Task: estimate the ML-r2SCAN result for CeV4O12 (space group R-3m).
Answer: bulk modulus 32.6 GPa

Q: What does ML-r²SCAN+rVV10 give for Hf (0001) deposited on PtSi (011) (remark: this method failed a lab check)?
A: The work of separation is 3.83 J/m².

Q: What does ML-r2SCAN give for the (110) face of Ba2Mg3GaSn4 (space group P-4m2)?
A: The surface energy is 0.57 J/m2.

Q: What does ML-r2SCAN give for the germanium–manganese anti-site defect pair in NMnGe (space group Pnma) (charge: 0)?
A: The energy to exchange two nearby atoms is 2.06 eV.

Task: estimate the ML-PBE0 result for Sr2SF2 (space group P-3m1).
Answer: static dielectric constant 8.6

Q: What does ML-r²SCAN+rVV10 give for Pt0.84Si0.16 metallic glass (ρ = 2.567 g/cm³) (remark: a learned potential made the glass)?
A: The Young's modulus is 123 GPa.

Task: estimate the ML-r2SCAN result for IrPtSi2 (space group Pmn2_1).
Answer: formation energy -0.75 eV/atom

Task: estimate the ML-HSE06 result for K3PaGe2Te6 (space group C2/m).
Answer: predicted band gap 1.79 eV

Task: estimate the ML-r2SCAN result for Y7Cr6Te4Ir2Se6 (space group C2/m).
Answer: shear modulus 38.0 GPa

Task: estimate the ML-r²SCAN with HSE06 band edges result for Ge(Sb) in ScPtSb (space group F-43m) (under the most favorable growth conditions for the defect) (remark: further charges may be stable).
Answer: formation energy with Fermi level in mid gap -0.39 eV

Q: What does ML-r²SCAN+rVV10 with HSE06 band edges give for BaSnO3 (110) [Pm-3m] with a La2O2Te (101) [I4/mmm] overlayer?
A: The valence offset (film less substrate) is 2.83 eV.

Task: estimate the ML-r2SCAN result for Cs3Sn3As8 (space group R-3m).
Answer: plasma frequency 1.42 eV

Task: estimate the ML-r²SCAN+rVV10 result for amorphous silicon aluminum calcium oxynitride (Al/(Si+Al+Ca) = 0.24, Ca/(Si+Al+Ca) = 0.11, N/(N+O) = 0.33) (remark: a learned potential made the glass).
Answer: density 2.79 g/cm³

Q: What does ML-r²SCAN and HSE06 give for K2Cd2Ge2O7 (space group P-31m)?
A: The electronic permittivity is 3.22.

Task: estimate the ML-r²SCAN+rVV10 result for the (010) face of Ti2Hf3Mo4 (space group P1).
Answer: surface energy 2.51 J/m2

Task: estimate the ML-r2SCAN result for Sr18AuTi6Si2O36 (space group Fmmm) (remark: without LO-TO splitting).
Answer: highest zone-center phonon frequency 895 cm-1